Ti dissolved in Co at 550 K / ML-r2SCAN / segregation free energy at grain boundaries (ΔF_seg) -0.4 eV
Sb dissolved in Mo at 900 K / ML-r2SCAN / segregation free energy at grain boundaries (ΔF_seg) -1.1 eV
Li dissolved in Rh at 500 K / ML-r2SCAN / segregation free energy at grain boundaries (ΔF_seg) -0.3 eV
B dissolved in Al at 500 K / ML-r2SCAN / segregation free energy at grain boundaries (ΔF_seg) -0.8 eV
Li dissolved in Ru at 500 K / ML-r2SCAN / segregation free energy at grain boundaries (ΔF_seg) -0.5 eV
Te dissolved in Cu at 900 K / ML-r2SCAN / segregation free energy at grain boundaries (ΔF_seg) -0.9 eV
K dissolved in Rh at 650 K / ML-r2SCAN / segregation free energy at grain boundaries (ΔF_seg) -1.7 eV
Ru in Pd at 550 K / ML-r2SCAN / segregation free energy at grain boundaries (ΔF_seg) -0.2 eV